1. Ag<sub>2</sub>Au<sub>3</sub>Sb (Cmmm): ML-r2SCAN elastic constant (C13) 103 GPa
2. MgN2Cl2 (C2/m): ML-r²SCAN shifted to the HSE06 gap onset of direct absorption at 10 per μm 7.95 eV
3. Cu<sub>2</sub>GaAlSe<sub>2</sub>S<sub>2</sub> (C2): ML-r2SCAN vibrational free energy (1000 K) -366 meV/atom
4. amorphous 79SnO<sub>2</sub>–21TeO<sub>2</sub> (mol%): ML-r²SCAN+rVV10 (remark: a learned potential made the glass) mean coordination of the cations 5.52